crystal, symmetry, theory, transverse contraction ratio
BiV₂O₆F, Imma, ML-DFT (r2SCAN), 0.31
Pm₆Cu₂Ga, Fmmm, ML-DFT (r2SCAN), 0.28
Mg₅NiRh₄, P4/mmm, ML-DFT (r2SCAN), 0.28
La₂NiSn₂, C2/m, ML-DFT (r2SCAN), 0.29
Ca₆Hf₂Si₉Pd₃, P3, ML-DFT (r2SCAN), 0.26
Fe₉Ge₇P, Pc, ML-r2SCAN+rVV10, 0.24
Pt₂AlSn, Pmmn, ML-DFT (r2SCAN), 0.36
Sc₃Pd₄Al₂, P3̄m1, ML-DFT (r2SCAN), 0.37
Mg2Pd8In, C2/m, ML-DFT (r2SCAN), 0.35
MgCu₇Sn₄Te₁₆, Cmmm, ML-r2SCAN+rVV10, 0.34
Ag₂SnSe₃, P2₁/c, ML-DFT (r2SCAN), 0.35
Sr2LaGaS5, Cmc21, ML-r2SCAN+rVV10, 0.28